Machine-learning estimates for possibly hypothetical materials:

compound; symmetry; theory; imaginary permittivity ε″ at 633 nm
Mg8C; I4/mmm, no. 139; ML-r2SCAN meta-GGA; 20.1
Au4Ag; P4/nmm, no. 129; ML-r2SCAN meta-GGA; 2.4